Estimates from a network trained on simulations for possibly hypothetical materials (not first-principles results).

Within ML-r2SCAN+rVV10, HgTeAs in Cmcm is found to have an intensity reflection coefficient at 550 nm of 57 %.